Estimates, from a fitted model

Columns: ML-estimated band gap [eV]; ML-estimated room-temperature thermal conductivity [W/(m K)]; ML-estimated melting point [K]; ML-estimated coefficient of linear thermal expansion [10⁻⁶ K⁻¹]; ML-estimated Young's modulus [GPa]
AsCdS3 is 2.38, 1.14, 877, 13.0, 43.3
K3CeAl3AgSe8 is 2.28, 0.72, 1178, 17.1, 33.0
CuOBr is 1.56, 3.87, 749, 18.0, 35.5
rhombohedral RbGd0.3Er0.7S2 (R-3m, no. 166) is 3.80, 1.84, 1809, 15.0, 69
RbEr1.6Pr0.4Cu3S5 is 2.04, 0.84, 1422, 14.3, 81
Gd0.9985Ce0.0015AlO3 is 7.12, 6.5, 2325, 8.5, 297
AlInCdS4 is 3.23, 1.82, 1379, 7.5, 51
CrInTe3 is 0.25, 1.15, 1060, 11.1, 42.4
CSnN2 is 2.35, 7.2, 940, 15.6, 59
Ag2Sn0.15Ge0.85O3 is 1.97, 0.93, 1041, 9.5, 47.5
Ag4Gd4Rb2S9 is 2.25, 0.82, 1403, 14.3, 64
CrTmN3 is 1.28, 7.0, 1788, 8.2, 214
EuAl3N4O12 is 3.16, 3.05, 923, 14.5, 68
BiFeSe is 0.18, 2.50, 1130, 15.0, 107
CuSeS4 is 1.69, 2.10, 545, 18.3, 29.2
La6CuAs2Pd2O19 is 2.06, 2.04, 1731, 8.8, 123